crystal, space group, functional, bare plasma frequency ω_pl [eV]
Zr6NiGa, P1, ML-r2SCAN, 2.01